Properties predicted by machine learning for known or invented materials (not calculations)

ML-r2SCAN+U predicts that Fe2GeO6 (#136) has a ΔHf of -1.48 eV/atom.

ML-r2SCAN meta-GGA predicts that a La5Cu2Bi(001) slab (#140) has a surface energy of 0.66 J/m^2.

ML-r2SCAN meta-GGA gives FrTlSb (#12) a mean κ_lat at 300 K with no phonon–isotope scattering (r2SCAN phonon BTE) of 0.51 W m⁻¹ K⁻¹.

ML-r2SCAN meta-GGA predicts that Sr6Ag23 (#225) has an incompressibility of 60 GPa.

ML-r2SCAN+rVV10 with HSE06 band edges predicts that the interface between Pd(001) and ZnF2(110) (rutile structure) has an electron injection barrier of 1.85 eV.

ML-r2SCAN meta-GGA predicts that a Ba3Si(102) slab (#62) has an electron work function of 2.18 eV.

ML-r2SCAN meta-GGA predicts that a U3Zr5N8(10-11) slab (#166) has an electron work function of 3.02 eV.

ML-r2SCANh predicts that In5As3S3 (Pmm2) has an estimated bandgap energy of 1.22 eV.